Estimates, from a fitted model

# ML-estimated lattice thermal conductivity [W m⁻¹ K⁻¹]; ML-estimated tensile modulus [gigapascals]; ML-estimated bulk modulus [GPa]; ML-estimated thermal conductivity [W/(cm K)]; ML-estimated Debye temperature [K]
Sc2Zn10In4Se19: 3.45 56 45.0 0.0182 230
S0.2Te0.8: 1.15 37 19.8 0.0128 150
Mg2Al2S2Se3: 5.7 61 44.4 0.0326 290
RbLi4O3: 3.88 80 53 0.0321 480
CrAg3Sb2S6: 0.464 47 44.3 0.00297 190
Ho4SiCu: 2.62 80 62 0.0120 230
Pr0.9Fe4Sb11.7P0.3: 1.29 140 91 0.0154 300
F-43m HoPdPb: 3.03 110 95 0.119 210
Cd0.75Al0.08In2.02Ag0.2Te4: 1.09 36 28.1 0.0083 160
DyRu2Si: 7.7 200 173 0.147 340
Nd3Ga4Cl: 2.74 110 72 0.099 280
CuP2La: 5.1 120 96 0.137 340
Ti5Ni0.48Sb2.52: 4.64 150 115 0.0338 330
ScCoSn: 5.7 140 108 0.0450 360
Co5Ge2: 4.75 180 187 0.144 390
MgAuIn: 2.54 71 75 0.58 210